Q: What does ML-r²SCAN give for TiZn3Pd8Pt2 in P-6m2?
A: The ρλ along the worst axis is 24.0 ×10⁻¹⁶ Ω m².